formula, space group, theory, remark, top zone-centre optical mode [1/cm]
Ca2V2O7, C2/m, ML-HSE06, without LO-TO splitting, 974
Ba2Er(CO3)2F3, "Pbcn, #60", ML-r²SCAN, without LO-TO splitting, 1595